Properties predicted by machine learning (not calculations):

With ML-r²SCAN, we obtain for amorphous Al0.48Ba0.36W0.16O1.56 (remark: a learned potential made the glass) an ε(0) of 10.